Estimated by a model fitted to DFT

Formula, Functional, Remark, Result
NiSi2 (111)/PbTe (110), ML-estimated r2SCAN+rVV10, this method failed a lab check: work of separation, ideal work of separation (W_sep) 0.86 J/m^2
YB2 (10-10)/LaGa2 (0001), ML-estimated r2SCAN+rVV10, -, ideal work of separation (W_sep) 3.88 J/m^2
tungsten carbide-structured MoC (10−10)/Sn (100) interface, ML-estimated r2SCAN+rVV10, "this method has passed no lab check, and failed one on pairs that react", separation work 1.97 J/m^2
Pt (100)/Ta3AlC2 (0001), ML-estimated r2SCAN+rVV10, -, ideal work of separation (W_sep) 6.78 J/m^2
I-4 Ti3Ge(110) on Fddd TiGe2(010), ML-estimated r2SCAN+rVV10, -, ideal work of separation (W_sep) 2.85 J/m^2
LuRh2 (111)/Si (100), ML-estimated r2SCAN+rVV10, this method failed a lab check: work of separation, ideal work of separation (W_sep) 3.94 J/m^2
Pm-3n Mo3Ge(100) on Fm-3m Na2Te(110), ML-estimated r2SCAN+rVV10, this method failed a lab check: work of separation, ideal work of separation (W_sep) 1.23 J/m^2
Os (10-10)/Sr2Sn (001), ML-estimated r2SCAN+rVV10, this method failed a lab check: work of separation, ideal work of separation (W_sep) 2.53 J/m^2